Estimates, from a fitted model

For each compound: ML-estimated Debye temperature [kelvin]; ML-estimated enthalpy of formation [eV/atom]; ML-estimated bulk modulus [GPa]; ML-estimated hardness [GPa]; ML-estimated volume per atom [Å³ per atom]
intermetallic CdPtY, 216, -0.8, 100, 4.2, 21.3
Pb3Ga2, 132, -0.01, 44, 1.2, 26.2
HfCoRu, 321, -0.47, 210, 10, 14.76
strontium platinum lead oxide (Sr2Pt2PbO7), 307, -1.7, 130, 6.4, 13.52
GdSiAu, 262, -0.8, 100, 4.1, 20.4
Sr2Be3ZnSn3P8, 356, -0.51, 64, 5.5, 20.9
YRe0.58Ru1.42SiC, 355, -0.59, 190, 9, 14.86
NaTm6LuW2O17, 396, -3.4, 140, 9, 12.66